Output of a DFT surrogate for possibly hypothetical materials (not simulated directly).

formula	symmetry	case	method	remark	transition level above valence band (0/-1) [eV]
Be₄LiAs₃	R3m	vacant beryllium site (Va_Be)	ML-DD-RSH-CAM	further charges may be stable	0.00